# Surrogate-model predictions for real and hypothetical materials

compound	method	interface energy E_int [J/m2]
TaAl3/GaAs(110) metal-semiconductor junction	ML-r²SCAN	1.23
ZrZn/InAlP2(110) metal-semiconductor junction	ML-r²SCAN	-0.29
Ni2In on AlGaAs2(110)	ML-r²SCAN	0.39
La4Rh3 on InGaAs2(001)	ML-r²SCAN	-1.38